Rough figures, taken from calculations and perturbed at random.

Here the upper-bound migration barrier for 3D percolation for interstitial Be diffusion in β-trisilicon tetranitride (P6₃/m, charge state +2) is given by approximate r2SCAN as 1.24 eV.
The approximate r2SCAN result for the upper-bound migration barrier for 3D percolation of O-vacancy-assisted migration of O-site F in hexagonal lanthanum sesquioxide (P3̄m1, charge state +3) (remark: The guest and the vacancy have formal charges of one sign, so they may repel, and be kept together only by the definition) is about 0.95 eV.
The approximate r2SCAN number for the upper-bound migration barrier for 3D percolation of B migration by the interstitial mechanism in HfZrO4 (Pc, ordered ferroelectric, charge +3) is about 2.37 eV.
Based on approximate r2SCAN, the diffusion barrier in the (0 1 0) plane (upper limit) for interstitial Co diffusion in ordered ferroelectric hafnium zirconate (Pc, charge state +3) (remark: At the highest saddle the closed shell isn't the lowest electronic state; If the spin changes on the way, to 2 unpaired electrons, the barrier in r2SCAN in the smaller cell could be as low as 3.18 eV; If the spin changes on the way, to 4 unpaired electrons, the barrier in r2SCAN could be as low as 2.86 eV; If the spin changes on the way, to 4 unpaired electrons, the barrier in HSE06 could be as low as 2.88 eV) is estimated at 3.49 eV.
With exchange and correlation described by approximate r2SCAN, the upper-bound migration barrier for 3D percolation for interstitial Sb diffusion in 4H-carborundum (P6₃mc, charge state +3) is about 4.24 eV.
Turning to interstitial Cr diffusion in α-quartz germanium(IV) oxide (P3₁21, charge state +2, unpaired electrons: 4), the approximate r2SCAN upper-bound migration barrier for 3D percolation amounts to 1.0 eV.
In this work, the diffusion barrier in the (0 0 1) plane (upper limit) for B migration by the interstitial mechanism in InGaZnO4 (P2/m, ordered crystalline, charge +3) at the approximate r2SCAN level is about 1.5 eV.
Here the diffusion barrier in the (0 1 0) plane (upper limit) for interstitial Ta diffusion in polar orthorhombic hafnium(IV) oxide (Pca2₁, charge state +2, unpaired electrons: 1) (remark: r2SCAN's barrier changed by +0.33 eV from the smaller supercell to the larger, so it may not be converged in the cell's size) is given by approximate r2SCAN as 2.4 eV.
In the approximate r2SCAN description of O-vacancy-assisted migration of O-site Cl in hexagonal lanthanum sesquioxide (P3̄m1, charge state +1) (remark: If the spin changes on the way, to 2 unpaired electrons, the barrier in r2SCAN could be as low as 2.40 eV; If the spin changes on the way, to 2 unpaired electrons, the barrier in HSE06 could be as low as 2.57 eV), the upper-bound migration barrier for 3D percolation is about 2.78 eV.
The approximate r2SCAN upper-bound migration barrier for 3D percolation for interstitial W diffusion in hexagonal lanthanum sesquioxide (P3̄m1, charge state +2) is 3.43 eV.
The approximate r2SCAN value of the upper-bound migration barrier for 3D percolation for Ca migration by the vacancy mechanism in Al2O3 (C2/m, θ-phase, on Al's site, paired with a vacancy of Al, charge -4) (remark: r2SCAN's barrier changed by +0.33 eV from the smaller supercell to the larger, so it may not be converged in the cell's size) is about 3.13 eV.
